* B2BiHO5 (No. 144): ML-r2SCAN meta-GGA clamped-ion permittivity ε_∞ computed with the r2SCAN functional 3.94
* Ba2SrF6 (I4cm): ML-HSE06 hybrid DFT ε_∞ 2.20